Calculated results with some random noise added

approximate HSE06 gives a W–vacancy defect pair (WHf–VO) in m-HfO2 an association energy (positive if bound) for neutral defects of 0.58 eV.
approximate HSE06 predicts that Li on Al's site next to interstitial H in wurtzite AlN (P63mc) has an association energy (positive if bound) for Li_Al (q = 0) + H_i (q = +1) ⇌ (Li_Al-H_i) (q = +1) of 1.91 eV.